| crystal | symmetry | case | method | remark | result |
|---|---|---|---|---|---|
| CuCd2AlTe4 | I-42m | - | ML-HSE06+D3 | without LO-TO splitting | highest optical phonon frequency at Γ 314 cm-1 |
| Cs2PuZr3Br15 | P21/m | - | ML-r²SCAN+U+rVV10 | - | estimated band-gap energy 0.91 eV |
| CeMnIn5Cu5Ir4 | P4/mmm | (102) facet | ML-r2SCAN meta-GGA | - | r²SCAN adsorption energy of H -0.82 eV |
| Ca-P-La-O glass (cation ratio Ca:P:La = 48:48:4) | - | - | ML-r²SCAN with HSE06's shift | a learned potential made the glass; this method failed a lab check | estimated optical band gap Eg from the Tauc plot 6.77 eV |
| amorphous S33Te67 | - | - | ML-r²SCAN+D3 | a learned potential made the glass | estimated Eg excluding tail states 0.93 eV |
| Ba3MgSb2O9 | P63/mmc | Mo_{Sb} center, in the growth that favours it most | ML-r²SCAN with HSE06 band edges | further charges may be stable | energy of defect formation with the Fermi level at the gap centre -0.18 eV |
| amorphous Hf0.6Ge0.4O1.22N0.52 on monolayer WSe2 | - | - | ML-r²SCAN with hybrid band edges | a learned potential made the glass; this method failed a lab check | conduction-edge offset (Hf0.6Ge0.4O1.22N0.52 relative to WSe2) 0.82 eV |
| monolayer PtS2 on Co(10-10) | - | - | ML-r²SCAN+rVV10 | - | ideal work of separation (unrelaxed) 2.06 J/m2 |
| CuZn5 | P-3m1 | - | ML-r²SCAN+rVV10 | - | E_f -0.05 eV/atom |
| CaFePO4 | Imma | - | ML-r²SCAN+U | - | estimated band-gap energy 1.69 eV |
| Mn4Fe6Co3Ni3Pd2Rh6 | C2/m | - | ML-r2SCAN meta-GGA | without LO-TO splitting | highest optical phonon frequency at Γ 280 cm-1 |
| strontium in platinum at 700 K | - | - | ML-r2SCAN meta-GGA | - | free energy of grain boundary segregation -1.48 eV |
| Sr2Lu2Se5 | Cmc21 | (010) facet | ML-r2SCAN meta-GGA | - | ionization energy 5.46 eV |
| CaZn(TeO3)2 | C2/c | - | ML-r²SCAN+rVV10 | - | estimated band-gap energy 3.63 eV |
| MnSi2B2O8 | Pnma | - | ML-r²SCAN+U | - | E_f -2.78 eV/atom |
| Al0.5Ga0.5As0.625Sb0.375/Al0.125Ga0.875As on GaAs(001) | - | - | ML-HSE06 + SOC | this method failed a lab check | Ev(Al0.5Ga0.5As0.625Sb0.375) - Ev(Al0.125Ga0.875As) 0.41 eV |